{"formula": "tetragonal ScMgPd₆", "sg": "P4/mmm, No. 123", "xc": "ML-DFT (r2SCAN)", "CIE L*": 79.6}